Estimated by a model fitted to DFT

Formula & Space group & Case & Method & Result \\
\hline
4H-SiC & P63mc & Ga on C's site next to interstitial N & surrogate HSE06 & association energy for Ga_C(0) + N_i(+1) → Ga_C–N_i(+1) 1.3 eV \\
polar orthorhombic HfO2 & - & Ta replacing a Hf atom next to a K_i interstitial & ML-estimated HSE06 & energy released by the reaction Ta_Hf(+1) + K_i(+1) → Ta_Hf–K_i(+2) 0.06 eV \\